| Formula | Space group | System | Method | Remark | Result |
|---|---|---|---|---|---|
| amorphous Se52In21Ge14La13 | - | - | ML-r2SCAN with HSE06's shift | a learned potential made the glass; this method failed a lab check | estimated Tauc gap 1.33 eV |
| Be5Au on InGaAs2(110) | - | - | ML-DFT (r2SCAN) | - | specific interfacial energy 0.88 J/m^2 |
| In2Mg6Sb | Fm-3m | - | ML-DFT (r2SCAN) | - | ρ(300 K) 19.4 uOhm cm |
| Ga2OSe2 | I41md | As replacing Se, in the growth limit that most favours this defect | ML-r2SCAN+rVV10 with HSE06 band edges | further charges may be stable | formation energy (E_F = E_g/2) 1.03 eV |
| YPd2Ag2 | C2/c | - | ML-DFT-PBEsol | - | formation enthalpy -0.47 eV per atom |
| (HXe)(CN) | R3m | - | ML-r2SCAN, quasi-harmonic to first order | - | average linear CTE at 300 K (r2SCAN) 26.5 10⁻⁶/K |
| amorphous Al77Cu11Hf12 oxide | - | - | ML-r2SCAN+rVV10 | a learned potential made the glass | mass density (ρ) 4.44 g/cm^3 |
| TiZnNa2O4 | I-4 | - | ML-DFT (r2SCAN) | - | m_e* 0.58 m0 |
| F3Pd20P6 | Fm-3m | (211) surface plane | ML-DFT (r2SCAN) | - | E_ad of S using r²SCAN -1.36 eV |
| Be3W | Pm-3m | (111) surface plane | ML-DFT (r2SCAN) | - | workfunction 5.15 eV |
| MnGd2O6 | C2/c | paired Gd-on-Mn and Mn-on-Gd antisites, charge: 0 | ML-DFT (r2SCAN) | - | E_f (close antisite pair) 3.85 eV |
| amorphous ZrO2-La2O3-Ta2O5-Al2O3 (molar ratio 49.6:19.5:18.8:12) | - | - | ML-DFT (r2SCAN) | a learned potential made the glass | static dielectric constant 20.6 |
| Tl(0001) on LaOCl(001) (matlockite structure) | - | - | ML-r2SCAN+rVV10 with HSE06 band edges | - | electron injection barrier 1.19 eV |
| Ga2AsSb (110) contacted by GdB6 | - | - | ML-DFT (r2SCAN) | - | specific interfacial energy 0.91 J/m^2 |
| lanthanum dichloride | P63/mmc | (0001) surface plane | ML-r2SCAN+D4 | - | ionization energy 4.50 eV |
| amorphous S37Te36Si19Ge8 | - | - | ML-DFT (r2SCAN) | a learned potential made the glass | static dielectric constant 10.3 |
| Sc0.6Zr0.4O1.7/InAs stack | - | - | ML-r2SCAN with hybrid band edges | a learned potential made the glass; this method failed a lab check | electron tunneling barrier 3.17 eV |
| β-AlGaO3/β-Al0.75Ga1.25O3 on β-Al1.5In0.25Ga0.25O3(010) | - | - | an ML model of a dielectric-dependent hybrid + spin-orbit coupling | this method failed a lab check | conduction band lineup (β-Al0.75Ga1.25O3 measured from β-AlGaO3) -0.33 eV |
| Ti2Cu3 on AlGaN2(0001) | - | - | ML-DFT (r2SCAN) | - | specific interfacial energy -0.37 J/m^2 |
| RaLi2GeS4 | I-42m | Se replacing S, in the growth limit that most favours this defect | ML-r2SCAN+rVV10 with HSE06 band edges | further charges may be stable | formation energy (E_F = E_g/2) 0.23 eV |
| amorphous Sr49Ti33Mg18 | - | - | ML-DFT (r2SCAN) | a learned potential made the glass | formation energy per atom 0.17 eV per atom |
| BaMg8Al4 | I4/mmm | - | ML-DFT-PBEsol | - | ρ(300 K) 16.4 uOhm cm |
| Ag9Al | P4/mmm | (001) surface plane | ML-DFT (r2SCAN) | - | ΔE_NH3* (r2SCAN) -0.54 eV |
| CuSrF5 | C2/c | - | ML-DFT (r2SCAN) | - | electronic dielectric constant 2.91 |